Machine-learning estimates, not calculations

compound  theory  remark  work of separation [J/m²]
TaGe2(10-11)/PbBr2(001) interface  ML-r2SCAN+rVV10  this method failed a lab check: work of separation  0.73
Ag(111)/Al4C3(0001) interface  ML-r2SCAN+rVV10  this method failed a lab check: work of separation  1.07
Mo2GaC(0001)/YSF(10-10) interface  ML-r2SCAN+rVV10  this method failed a lab check: work of separation  1.46
Sr2B2O5(001)/HfSe3(001) interface  ML-r2SCAN+rVV10  -  0.35
Pm-3m VTc(100) on P63/mmc Tm(0001)  ML-r2SCAN+rVV10  -  4
P4/mmm MnPd(001) on R-3 Pd20Te7(01-12)  ML-r2SCAN+rVV10  -  3.31
MoP(10-11)/Pd(111) interface  ML-r2SCAN+rVV10  -  4.05
WSe2(0001)/AuBr(001) interface  ML-r2SCAN+rVV10  -  0.24
SrS(100)/CuRhO2(10-11) interface  ML-r2SCAN+rVV10  -  0.97
BiTi8O7(010)/TaIrTe4(001) interface  ML-r2SCAN+rVV10  -  0.81
SnSe2(0001)/CsO(010) interface  ML-r2SCAN+rVV10  -  0.47
FeNi3(100)/fcc Co(110) interface  ML-r2SCAN+rVV10  -  4.65